Machine-learning estimates, not calculations

With ML-HSE06, we obtain for the nearest-neighbour configuration of the Cu_Hf substitutional defect and the Br-on-O substitution in polar orthorhombic HfO2 a fixed-charge binding energy (q = +1) of 2.08 eV. Calculations on Lu_Ge + V_Ge complex, q = -5 in GeO2 (space group P42/mnm) (rutile) with surrogate HSE06 yield a migration energy of 2.71 eV. With ML-HSE06, we obtain for a complex of a K interstitial and a Na atom at an interstitial site in alpha-quartz SiO2 (remark: shallow levels aren't counted) a ε(+2/0) − E_V of 5.13 eV. Calculations on Nb on the Y site next to interstitial F in bixbyite Y2O3 with estimated HSE06 yield a binding energy (positive if they attract) (Nb_Y(0) + F_i(-1) → Nb_Y–F_i(-1)) of 0.23 eV.